According to ML-r2SCAN+rVV10 with HSE06 band edges, Cu₂CdSiS₄(110) contacted by Hf₂S(0001) (remark: this method failed a lab check) has a barrier height ΦBn of 0.94 eV.
At the ML-r2SCAN+rVV10 with HSE06 band edges level, GeSn₂Te₄(0001) (R3̄m) contacted by Be(0001) (remark: this method failed a lab check) shows a barrier height ΦBn of 0.23 eV.